## CdHg3Te4(112) in I-42m, no. 121
ML-r2SCAN+rVV10 results
work function: 4.90 eV

## Bi2IrNd(001) in P4/nmm, no. 129
ML-r2SCAN+rVV10 results
work function: 4.41 eV

## Au2InIrSc2(100) in Amm2, no. 38
ML-DFT (LDA) results
work function: 4.15 eV

## ScTe4Zr3(10-14) in P-3m1, no. 164
ML-r2SCAN+rVV10 results
work function: 3.59 eV

## Ge2LaRh(100) in Immm, no. 71
ML-DFT (r2SCAN) results
work function: 3.87 eV

## GaN2Zr3(10-10) in P6_3/mmc, no. 194
ML-DFT (r2SCAN) results
work function: 3.22 eV

## Mo3S in R-3c, (20-25) surface
ML-DFT (r2SCAN) results
work function: 4.12 eV

## BiCaSn(221) in Cmcm, no. 63
ML-r2SCAN+rVV10 results
work function: 3.77 eV